Estimated by a model fitted to DFT

YNi2(100) (Fd-3m) with a ZrSi2(001) (Cmcm) overlayer by ML-predicted r2SCAN+rVV10 => interfacial work of separation 3.2 J/m^2
Fm-3m GdSb(100) on F-43m CuI(110) by ML-predicted r2SCAN+rVV10 (remark: this method failed a lab check: work of separation) => interfacial work of separation 0.5 J/m^2
V(110) on GeO2(100) (rutile structure) by ML-predicted r2SCAN+rVV10 (remark: this method failed a lab check: a work of adhesion's change between two substrates) => interfacial work of separation 5 J/m^2
Fm-3m Li2Se(110) on F-43m InP(100) by ML-predicted r2SCAN+rVV10 => interfacial work of separation 0.6 J/m^2
PdCoO2(01-15) (R-3m) with an YZn(100) (Pm-3m) overlayer by ML-predicted r2SCAN+rVV10 => interfacial work of separation 4.6 J/m^2
RbLaO2(0001) (R-3m) with a SiTe2(10-10) (P-3m1) overlayer by ML-predicted r2SCAN+rVV10 (remark: this method failed a lab check: work of separation) => interfacial work of separation 0.5 J/m^2
MoO2(010) (P21/c) with a CoAl(110) (Pm-3m) overlayer by ML-predicted r2SCAN+rVV10 => interfacial work of separation 1.9 J/m^2
HfSi(001) (Pnma) with a MnIr(110) (P4/mmm) overlayer by ML-predicted r2SCAN+rVV10 => interfacial work of separation 4.3 J/m^2
Ba2ZrS4(001) (I4/mmm) with a GeAsSe(001) (Pnna) overlayer by ML-predicted r2SCAN+rVV10 => interfacial work of separation 0.3 J/m^2
BaMoO3(100) (Pm-3m) with a Fe2B(101) (I4/mcm) overlayer by ML-predicted r2SCAN+rVV10 => interfacial work of separation 2.6 J/m^2
Y2Si2O7(110) (C2/m) with a Ta2B(001) (I4/mcm) overlayer by ML-predicted r2SCAN+rVV10 (remark: this method failed a lab check: work of separation) => interfacial work of separation 1.5 J/m^2
Nb3B4(001) (Immm) with a ZrSi(010) (Cmcm) overlayer by ML-predicted r2SCAN+rVV10 => interfacial work of separation 3.8 J/m^2